# Learned estimates of DFT results for real and hypothetical materials (not simulated directly)

Within ML-DFT-r2SCAN, Al with Hf in solid solution (750 K) is found to have a Gibbs free energy of grain boundary segregation of -0.32 eV.
Within ML-DFT-r2SCAN, Al with Li in solid solution (550 K) is found to have a Gibbs free energy of grain boundary segregation of -0.22 eV.
Bi in an hcp Co matrix (T = 750 K) was studied in ML-DFT-r2SCAN, where its Gibbs free energy of grain boundary segregation equals -0.95 eV.
Within ML-DFT-r2SCAN, Rh with Tl in solid solution (850 K) is found to have a Gibbs free energy of grain boundary segregation of -0.79 eV.
Ir with Ga in solid solution (900 K) was studied in ML-DFT-r2SCAN, where its Gibbs free energy of grain boundary segregation equals -0.40 eV.
H in W at 400 K was studied in ML-DFT-r2SCAN, where its Gibbs free energy of grain boundary segregation equals -1.47 eV.
Ru with H in solid solution (650 K) was studied in ML-DFT-r2SCAN, where its Gibbs free energy of grain boundary segregation equals -0.50 eV.
Cl in Mo at 550 K was studied in ML-DFT-r2SCAN, where its Gibbs free energy of grain boundary segregation equals -2.26 eV.
Within ML-DFT-r2SCAN, Pt with Zr in solid solution (900 K) is found to have a Gibbs free energy of grain boundary segregation of -0.14 eV.
W with La in solid solution (450 K) was studied in ML-DFT-r2SCAN, where its Gibbs free energy of grain boundary segregation equals -2.67 eV.
Within ML-DFT-r2SCAN, Rh with C in solid solution (800 K) is found to have a Gibbs free energy of grain boundary segregation of -0.73 eV.
Pt with Co in solid solution (900 K) was studied in ML-DFT-r2SCAN, where its Gibbs free energy of grain boundary segregation equals 0.05 eV.
Ni with I in solid solution (650 K) was studied in ML-DFT-r2SCAN, where its Gibbs free energy of grain boundary segregation equals -1.32 eV.
Al with B in solid solution (650 K) was studied in ML-DFT-r2SCAN, where its Gibbs free energy of grain boundary segregation equals -0.80 eV.
Ag with Y in solid solution (600 K) was studied in ML-DFT-r2SCAN, where its Gibbs free energy of grain boundary segregation equals -0.40 eV.
Ru with V in solid solution (600 K) was studied in ML-DFT-r2SCAN, where its Gibbs free energy of grain boundary segregation equals -0.18 eV.